| Compound | Symmetry | System | Method | Remark | Result |
|---|---|---|---|---|---|
| Sr9Al4Ga2Sb8P4 | C2/c | (101) surface | ML-r²SCAN+rVV10 | - | ionisation energy 3.90 eV |
| amorphous Co73Y27 | - | - | ML-r2SCAN meta-GGA | a learned potential made the glass | formation energy per atom (E_form) 0.01 eV per atom |
| a-Se₀.₅As₀.₃₁Si₀.₁₉ | - | - | ML-HSE06 hybrid DFT | a learned potential made the glass | predicted Eg excluding tail states 2.42 eV |
| La₅In₂Ga₈Ag₆Pd | P2/m, no. 10 | - | ML-r2SCAN meta-GGA | - | Drude plasma frequency 3.43 eV |
| YInO₃/Ba₀.₅Sr₀.₅Zr₀.₂₅Hf₀.₇₅O₃ heterojunction, coherently strained to (001)-oriented LaInO₃ | - | - | an ML model of a dielectric-dependent hybrid+SOC | this method failed a lab check | Ec(second layer) - Ec(first layer) 0.71 eV |
| Si(111) covered by AlWO₄(201̄) | - | - | ML-r²SCAN+rVV10 with HSE06 band edges | - | Ev(film) - Ev(substrate) -1.31 eV |
| CuGeP2 | I-42d | - | ML-r2SCAN meta-GGA | - | average linear thermal expansion coefficient at 300 K 7.2 ×10⁻⁶ K⁻¹ |
| Rb₂MgSnS₄ | I4̄2m, no. 121 | - | ML-r²SCAN+rVV10 | - | predicted band-gap energy 3.08 eV |
| a-Si₀.₅₃Al₀.₃₂La₀.₀₉K₀.₀₆O₁.₇ | - | - | ML-r²SCAN+rVV10 | a learned potential made the glass | density 2.86 g cm⁻³ |
| (0001) Cr₃Si₂In₃ surface | P6₃/mcm, no. 193 | - | ML-GGA-PBEsol | - | workfunction 4.21 eV |
| a-La₀.₇₂Y₀.₂₈Ox | - | - | ML-r2SCAN meta-GGA | a learned potential made the glass | dielectric constant κ (static) 24.2 |
| (3 1 0) OsCa surface | Pm3̄m, no. 221 | - | ML-r2SCAN meta-GGA | - | workfunction 2.61 eV |
| Fe₃Sb₃W₂O₁₈ | R3c, no. 161 | - | ML-HSE06 hybrid DFT | - | ion-clamped dielectric constant 3.70 |
| Nb₀.₆₁Ta₀.₂₃B₀.₁₆ amorphous alloy | - | - | ML-r2SCAN meta-GGA | a learned potential made the glass; the modulus is about 15% above a fully relaxed glass's | modulus of elasticity in tension 144 GPa |
| PdCoO₂(011̄2) on top of NiB(010) | - | - | ML-r²SCAN+rVV10 | this method failed a lab check | work of separation (WoS) 1.96 J/m^2 |
| NaMg₂AlF₈ | Cmmm, no. 65 | - | ML-r2SCAN meta-GGA | - | mh* 8.7 mₑ |
| amorphous Cr at 3.289 g/cm³ | - | - | ML-r²SCAN+rVV10 | a learned potential made the glass | modulus of elasticity in tension 345 GPa |
| Be2CuLi5 | Pbam | - | ML-HSE06 hybrid DFT | - | predicted band-gap energy 0.00 eV |
| (1 0 0) Mg₂WO₅ surface | Cmcm, no. 63 | from the bulk band edges | ML-HSE06 hybrid DFT | - | ionisation energy 7.74 eV |
| Zn₅I₂O₁₂ (zinc orthoperiodate) | R3̄, no. 148 | (0001) slab | an ML model of the study of adsorption in HSE06 (starting from r²SCAN's structures) | - | energy of adsorption of H₂O from the Heyd–Scuseria–Ernzerhof (HSE06) functional -0.77 eV |
| Mg₃TeO₆ (magnesium orthotellurate) | R3̄, no. 148 | N_O defect, defect formation energy minimized over growth conditions | ML-r²SCAN with HSE06 band edges | further charges may be stable | formation energy (EF = Eg/2) 4.42 eV |
| CdZn₇Te₈O₃₂ | C2, no. 5 | - | ML-r2SCAN meta-GGA | - | ε(0) 13.4 |
| TaMg2 | P3m1 | Mg and Ta on each other's sites, charge: 0 | ML-r2SCAN meta-GGA | - | swap energy ΔE_swap for two nearby atoms 1.01 eV |
| HfNi₂Si₂/diamond(110) stack | - | - | ML-r2SCAN meta-GGA | - | γ_int 3.92 J/m^2 |
| Ca₃In₂O₆ | Pmc2₁, no. 26 | temperature: 300 | ML-r2SCAN meta-GGA | - | average lattice thermal conductivity κL at 300 K without isotope scattering (Boltzmann transport equation, r2SCAN) 3.12 W m⁻¹ K⁻¹ |
| Ge/In0.0625Al0.25Ga0.6875As0.75P0.25 on GaAs(001) | - | - | ML-HSE06+SOC | this method failed a lab check | Ev(first layer) - Ev(second layer) 0.80 eV |
| amorphous Co71Hf18P11 | - | - | ML-r2SCAN meta-GGA | a learned potential made the glass; the modulus is about 15% above a fully relaxed glass's | modulus of elasticity in tension 154 GPa |
| CaZnSe₂ | Pna2₁, no. 33 | Sb_Se defect | an ML model of the study of a defect (r²SCAN, against HSE06's band edges, with one trapped carrier's self-interaction removed) | further charges may be stable | ΔEf of the defect at midgap under optimal growth conditions for its formation 1.41 eV |
| amorphous SiO₂ with a crystalline Ru₃Ir metal gate | - | - | ML-r2SCAN meta-GGA | a learned potential made the glass; this method failed a lab check | EWF 4.74 eV |
| Ti5Sn3 on GaN(000-1) | - | - | ML-r²SCAN with HSE06 band edges | this method failed a lab check | barrier height ΦBn 0.84 eV |
| Be(0001) on top of Li-terminated γ-LiAlO2-type LiAlO₂(101) | - | - | ML-r²SCAN+rVV10 with HSE06 band edges | - | barrier height ΦBn 3.25 eV |
| Cs16W7O29 | P1 | - | ML-QSGW | - | predicted band-gap energy 6.76 eV |